amorphous Sn78Zn11W11 oxide by ML-r²SCAN with HSE06's shift (remark: a learned potential made the glass; this method failed a lab check) -> predicted band gap energy by the Tauc method 2.86 eV
cubic SrCr₂O₄ (space group Fd3̄m) by ML-HSEsol -> predicted band-gap energy 4.14 eV
tetragonal LiCd₂InTe₄ (space group I4̄2m), interchange of one In atom and one Cd atom, charge: 0 by ML-r²SCAN+rVV10 -> swap energy ΔE_swap for two nearby atoms 0.22 eV
monoclinic RbKMnBr₄ (space group P2₁/m) by ML-r²SCAN+U+rVV10 -> ΔHf -1.66 eV/atom
hexagonal InGaO₃ (0001) covered by cubic GaSb (110) by ML-r²SCAN+rVV10 with HSE06 band edges -> valence band discontinuity ΔEv (positive if higher in GaSb) 3.48 eV
Sn3SbAs (space group R3m) by ML-HSE06 hybrid DFT -> predicted band-gap energy 0.00 eV
rhombohedral HgGa₄Sb₄Te (space group R3m), B incorporated on the Sb sublattice, in the growth that favours it most by ML-r²SCAN+rVV10 with HSE06 band edges (remark: further charges may be stable) -> midgap formation energy 2.19 eV
a-Ga₀.₆₁Te₀.₃₃Mg₀.₀₆ by ML-r²SCAN with HSE06's shift (remark: a learned potential made the glass; this method failed a lab check) -> predicted band gap energy by the Tauc method 0.74 eV
trigonal Cs₃Na₂HgF₉ (space group P3̄m1) by ML-HSE06 hybrid DFT -> predicted band-gap energy 0.17 eV
orthorhombic La₆SnW₂O₂₁ (112) surface (space group Cmcm) by ML-r2SCAN meta-GGA -> surface energy γ 0.68 J/m^2
Nb (110)/MgB₂ (101̄1) interface by ML-r²SCAN+rVV10 (remark: this method failed a lab check) -> reversible work per unit area to separate the interface into two free surfaces 3.61 J/m^2
TiMn2SnCF13 (space group Pm) by ML-r²SCAN+U+rVV10 -> hole eff. mass 11.2 m_e
amorphous silicon aluminum boron oxynitride (Si₀.₆₁Al₀.₂₉B₀.₁O₁.₃₅₈N₀.₂₉₈) by ML-r²SCAN+rVV10 (remark: a learned potential made the glass) -> elastic modulus (E) 102 GPa
trigonal CaMg₂N₂ (101̄1) covered by orthorhombic SiSe₂ (110) by ML-r²SCAN+rVV10 with HSE06 band edges -> valence band discontinuity ΔEv (positive if higher in SiSe₂) -2.17 eV
triclinic S₂H₁₂F₆N₂O₆P₂U₂ (space group P1̄) by ML-HSE06 hybrid DFT -> predicted band-gap energy 3.13 eV
AlGaN (Al content 25%)/MgZnO (Mg content 18.75%), strained to AlN (101̄0) by ML-HSE06 with spin–orbit coupling (remark: this method failed a lab check) -> conduction band discontinuity ΔEc (positive if higher in Mg₀.₁₈₇₅Zn₀.₈₁₂₅O) -0.46 eV
LuAG (Lu₃Al₅O₁₂), Er incorporated on the Lu sublattice by ML-r²SCAN with HSE06 band edges (remark: further charges may be stable; 4f levels left out) -> (+/0) charge transition level above the VBM 0.85 eV
orthorhombic EuDyCuS₃ (space group Pnma) by ML-r²SCAN+rVV10 (remark: 4f levels left out) -> predicted band-gap energy 0.16 eV
orthorhombic Zn₂MnF₆ (space group Amm2) by ML-r2SCAN meta-GGA -> shear modulus of elasticity 28.5 GPa
IrGa/c-BN (110) by ML-r²SCAN with HSE06 band edges (remark: this method failed a lab check) -> φBn 2.85 eV
Sr3CaON2 (space group P4/mmm) by ML-r2SCAN meta-GGA -> static k value 54.1
triclinic FeTaO₄ (12̄0) surface (space group P1̄) by an ML model of the study of adsorption in HSE06+D4 (starting from r²SCAN+rVV10's structures) -> adsorption energy E_ads of CO calculated using HSE06 with the D4 dispersion correction -0.50 eV
tetragonal GdCd₂Pt (001) surface (space group P4/mmm) by an ML model of the study of adsorption in HSE06+D4 (starting from r²SCAN's structures) -> HSE06+D4 adsorption energy of hydrogen -0.36 eV
In (101)/TiSi-terminated Ti₅Si₃ (101̄1) interface by ML-r²SCAN+rVV10 (remark: this method failed a lab check) -> reversible work per unit area to separate the interface into two free surfaces 2.05 J/m^2
orthorhombic WTe₂ (001)/orthorhombic ZnSiN₂ (100) interface by ML-r²SCAN+rVV10 (remark: this method failed a lab check) -> work per unit area to separate the interface into two free surfaces 0.41 J/m^2
Rb2FeUI6 (space group Fm-3m) by ML-r²SCAN+U -> hole eff. mass 4.4 m_e
orthorhombic K₂Hf₂Se₅ (space group Cmc2₁) by ML-r2SCAN meta-GGA -> direction-averaged phonon thermal conductivity of the isotopically pure crystal at 300 K from the Boltzmann transport equation with r2SCAN 0.81 W/(m·K)
hexagonal SrCaAg₂P₂ (space group P6₃/mmc) by ML-r2SCAN meta-GGA -> predicted band-gap energy 0.38 eV
monoclinic CsAg₂VSeS₃ (100) surface (space group C2) by ML-r²SCAN+rVV10 -> surface energy γ 0.25 J/m^2
SrZr₀.₂₅Sn₀.₇₅O₃/Ca₀.₅Pb₀.₅Hf₀.₇₅Ti₀.₂₅O₃, strained to Na₀.₅Ag₀.₅SbO₃ (001) by an ML model of a dielectric-dependent hybrid with spin–orbit coupling (remark: this method failed a lab check) -> conduction band discontinuity ΔEc (positive if higher in Ca₀.₅Pb₀.₅Hf₀.₇₅Ti₀.₂₅O₃) -0.55 eV
triclinic Y₃SbO₇ (space group P1̄) by ML-r2SCAN meta-GGA -> αV/3 at 300 K 6.4 ppm/°C
a-Al₀.₃Si₀.₃Hf₀.₂₅Y₀.₁₅O₁.₇₇ by ML-r²SCAN+rVV10 (remark: a learned potential made the glass) -> elastic modulus (E) 112 GPa